Surrogate-model predictions

CoGa(110)/CuAl2(101) junction / ML-predicted r²SCAN+rVV10 / work of separation: 3.1 J/m²
P63/mmc Ti3SiC2(0001) on I41/a CaZnF4(101) / ML-predicted r²SCAN+rVV10 (remark: this method failed a lab check: work of separation) / work of separation: 3 J/m²
SrMg2N2(10-11)/t-ZrO2(100) junction / ML-predicted r²SCAN+rVV10 / work of separation: 1.8 J/m²
Ni(100)/Y2Ge2O7(001) junction / ML-predicted r²SCAN+rVV10 (remark: this method failed a lab check: work of separation) / work of separation: 1.2 J/m²
YF3(111) covered by Be(0001) / ML-predicted r²SCAN+rVV10 (remark: this method failed a lab check: a work of adhesion's change between two substrates) / work of separation: 0.5 J/m²
P63/mmc V2AlC(0001) on Cmcm BaPd(010) / ML-predicted r²SCAN+rVV10 / work of separation: 1.8 J/m²
YAg(110)/Nb3Te(110) junction / ML-predicted r²SCAN+rVV10 / work of separation: 3 J/m²
WSi2(101)/Nb3Se4(10-10) junction / ML-predicted r²SCAN+rVV10 / work of separation: 1.6 J/m²
PtCoO2(0001)/MnF2(101) junction / ML-predicted r²SCAN+rVV10 (remark: this method failed a lab check: work of separation) / work of separation: 2.1 J/m²
Ba(110) on YTaO4(010) (M′-fergusonite structure) / ML-predicted r²SCAN+rVV10 (remark: this method failed a lab check: a work of adhesion's change between two substrates) / work of separation: 0.9 J/m²
CdSnAs2(100)/Rh2S3(100) junction / ML-predicted r²SCAN+rVV10 / work of separation: 0.9 J/m²
CoAl2O4(100)/FeAs2(010) junction / ML-predicted r²SCAN+rVV10 / work of separation: 1.1 J/m²
Fe3O4(111)/HoHg(110) junction / ML-predicted r²SCAN+rVV10 / work of separation: 3 J/m²
BaBiO3(001)/Ge2As2Te5(0001) junction / ML-predicted r²SCAN+rVV10 / work of separation: 0.3 J/m²
Hf2Te(001)/Te(10-10) junction / ML-predicted r²SCAN+rVV10 (remark: this method failed a lab check: work of separation) / work of separation: 1 J/m²
Pm-3m YPt3(100) on Im-3m W(110) / ML-predicted r²SCAN+rVV10 / work of separation: 5.2 J/m²
MgTiO3(0001) covered by Ga(010) / ML-predicted r²SCAN+rVV10 (remark: this method failed a lab check: a work of adhesion's change between two substrates) / work of separation: 0.7 J/m²
DyH2(110)/CsF(110) junction / ML-predicted r²SCAN+rVV10 (remark: this method failed a lab check: work of separation) / work of separation: 0.5 J/m²
TiAl(101) on MoO2(−101) (tugarinovite structure) / ML-predicted r²SCAN+rVV10 (remark: this method has passed no lab check, and failed one on pairs that react) / work of separation: 3.2 J/m²
Fm-3m Ir(110) on Pnma Ir2Si(001) / ML-predicted r²SCAN+rVV10 / work of separation: 5.5 J/m²
FeAl3Si2(110)/TaNi3(010) junction / ML-predicted r²SCAN+rVV10 / work of separation: 4.7 J/m²
Pb(111) on TaN-ended Ta2N(−12−11) (ε-Fe2N structure) / ML-predicted r²SCAN+rVV10 (remark: this method has passed no lab check, and failed one on pairs that react) / work of separation: 1.9 J/m²
CoS2(100)/TiIr3(100) junction / ML-predicted r²SCAN+rVV10 / work of separation: 3.4 J/m²
NiGe(011) covered by Ag(001) / ML-predicted r²SCAN+rVV10 (remark: this method has passed no lab check, and failed one on pairs that react) / work of separation: 2 J/m²